monolayer Bi<sub>2</sub>Te<sub>3</sub> in contact with PdTe<sub>2</sub>
functional: ML-r2SCAN+rVV10 with HSE06 band edges
remark: this method failed a lab check
E<sub>c</sub> − E<sub>F</sub> at the interface: -0.4 eV

Nb8Ga3Pb4Se12S12 in P1, (20-1) surface
functional: an ML model of the study of adsorption in HSE06+D4 (starting from r2SCAN+rVV10's structures)
oxygen adsorption energy E<sub>ads</sub> at the HSE06-D4 level: 1.1 eV

amorphous Si74B20Al6 oxide
functional: ML-r²SCAN
remark: a learned potential made the glass
ε<sub>s</sub>: 3.8

CsRbMg<sub>4</sub>SiTe<sub>4</sub>S<sub>3</sub> in P-1
functional: ML-r²SCAN
clamped-ion permittivity ε<sub>∞</sub> computed with the r2SCAN functional: 4.2

Pd2B on Si(111)
functional: ML-r2SCAN with HSE06 band edges
remark: this method failed a lab check
E<sub>c</sub> − E<sub>F</sub> at the interface: 0.6 eV

a-Nb<sub>0.5</sub>Zr<sub>0.5</sub>O<sub>1.64</sub>N<sub>0.41</sub>/InP heterojunction
functional: ML-r2SCAN with hybrid band edges
remark: a learned potential made the glass; this method failed a lab check
conduction-band offset (Nb<sub>0.5</sub>Zr<sub>0.5</sub>O<sub>1.64</sub>N<sub>0.41</sub> minus InP): 1.1 eV

PdTe<sub>4</sub>(110) slab in P4/m
functional: ML-r2SCAN+rVV10
vacuum work function: 4.8 eV

Re(0001) on WO3(−101) (monoclinic tungsten trioxide structure)
functional: ML-r2SCAN+rVV10
remark: this method failed a lab check
interface separation energy: 1.1 J m⁻²

MgZn6P4 in P-6m2
functional: ML-r²SCAN
shear modulus: 31 GPa

Cu<sub>2</sub>AgSn in Fm-3m
functional: ML-r²SCAN
ρ(300 K): 7 μΩ-cm

YIn<sub>3</sub>Ga<sub>3</sub>Au in R-3
functional: ML-r²SCAN
predicted bandgap energy: 0.0 eV

monolayer ZrS<sub>2</sub> in contact with NbC(100)
functional: ML-r2SCAN+rVV10 with HSE06 band edges
remark: this method failed a lab check
E<sub>c</sub> − E<sub>F</sub> at the interface: 0.3 eV

SrTiO<sub>3</sub> (strontium titanate) in P-1, O<sub>i</sub>
functional: ML-r2SCAN with HSE06 band edges
remark: further charges may be stable
(+1/0) level relative to the valence band maximum: 0.9 eV

CaGe<sub>3</sub>Pt<sub>3</sub>Rh in P2<sub>1</sub>
functional: ML-r²SCAN
plasma energy ħω_p: 3.1 eV

ordered Li<sub>0.5</sub>Na<sub>0.5</sub>F<sub>3</sub> in R-3
functional: ML-r2SCAN and HSE06
high-frequency dielectric constant: 2.3

K<sub>2</sub>BeZnSi<sub>2</sub>O<sub>12</sub> in Pm
functional: ML-r2SCAN+U
shear modulus: 25 GPa

amorphous Al<sub>0.66</sub>Mg<sub>0.23</sub>Ge<sub>0.11</sub>O<sub>1.44</sub>
functional: ML-HSE06
remark: a learned potential made the glass
predicted band gap including tail states: 4.9 eV

amorphous Si<sub>0.4</sub>Ta<sub>0.39</sub>Y<sub>0.21</sub>O<sub>2.09</sub>
functional: an ML model of a learned potential
density (d): 5.0 g/cm³

bilayer TiGeTe
functional: ML-r2SCAN+rVV10
remark: this method failed a lab check
separation energy per unit area: 0.46 J m⁻²

VBe12 in Pmn21, (230) surface
functional: ML-r²SCAN
vacuum work function: 4.8 eV

amorphous Ta<sub>0.6</sub>Ge<sub>0.28</sub>La<sub>0.08</sub>Mg<sub>0.04</sub>O<sub>2.22</sub>
functional: ML-r²SCAN
remark: a learned potential made the glass
ε<sub>s</sub>: 15

CdSe<sub>0.0625</sub>S<sub>0.9375</sub>/ZnTe<sub>0.75</sub>S<sub>0.25</sub> interface, pseudomorphic on Zn<sub>0.75</sub>Cd<sub>0.25</sub>Se(001)
functional: ML-HSE06+SOC
remark: this method failed a lab check
valence-band offset (CdS<sub>0.9375</sub>Se<sub>0.0625</sub> minus ZnS<sub>0.25</sub>Te<sub>0.75</sub>): -1.3 eV

Tl2ThSe3 in Fddd, (010) surface
functional: ML-r2SCAN+rVV10
VBM depth below vacuum: 5.0 eV

LiZnN(110)/WP<sub>2</sub>(010) interface
functional: ML-r2SCAN+rVV10
remark: this method failed a lab check
work of separation per unit area: 1.6 J m⁻²

amorphous Sn50Ga25Zn25 oxide
functional: ML-r2SCAN+rVV10
remark: a learned potential made the glass
mass per unit volume: 6.1 g/cm³

β-Ga<sub>2</sub>O<sub>3</sub>/β-In<sub>0.5</sub>Al<sub>0.5</sub>GaO<sub>3</sub> interface, pseudomorphic on β-Al<sub>0.75</sub>Ga<sub>1.25</sub>O<sub>3</sub>(−201)
functional: an ML model of a dielectric-dependent hybrid+SOC
remark: this method failed a lab check
valence-band offset (β-Ga<sub>2</sub>O<sub>3</sub> minus β-Al<sub>0.5</sub>In<sub>0.5</sub>GaO<sub>3</sub>): -0.5 eV

Ba<sub>2</sub>HgAs<sub>2</sub> in Ibam
functional: ML-r²SCAN
remark: without LO-TO splitting
maximum zone-center phonon frequency (no LO-TO splitting): 171 1/cm

AlO (aluminum monoxide) in Pm-3m, (100) surface plane
functional: ML-r²SCAN
vacuum work function: 3.8 eV

La<sub>2</sub>Co<sub>3</sub>Ge<sub>5</sub> in Ibam
functional: ML-r²SCAN
predicted bandgap energy: 0.0 eV

CuBr(100) on top of RbLaSe<sub>2</sub>(10-14)
functional: ML-r2SCAN+rVV10 with HSE06 band edges
valence-band offset (CuBr minus RbLaSe<sub>2</sub>): 0.6 eV

amorphous Ge<sub>0.41</sub>Te<sub>0.34</sub>Se<sub>0.25</sub>
functional: ML-r2SCAN+D3
remark: a learned potential made the glass
predicted electronic gap not counting tail states: 1.1 eV

Li2BaGeO4 in Pmn21
functional: ML-HSE06, on the structure from r2SCAN
optical dielectric constant ε<sub>∞</sub> calculated with HSE06: 3.0